Estimates, from a fitted model

Columns: ML-estimated elastic modulus E [GPa]; ML-estimated thermal conductivity λ [W/m·K]
LiHoGe = 120, 2.9
LiS2O = 30.0, 3.1
Si2MoC3 = 385, 39
Ir2.7Ag0.3Ge7 = 139, 4.5
I2O3 = 44.8, 1.9
Eu4NiPt [F-43m] = 41.0, 1.1
Tb4TiGeN4 = 225, 9
V3GeS6 = 101, 1.9
EuTeO4 = 128, 3.2
S4Sb4.6Ge7.4 = 47.8, 2.1
Y3H8 = 130, 5.7
InSCl = 35.6, 2.0
CoSbO = 195, 6.3
SmMnIn5 = 86, 24
CsK2ErV2O8 = 65, 1.8
La0.53Ho2.47NbO7 = 194, 0.9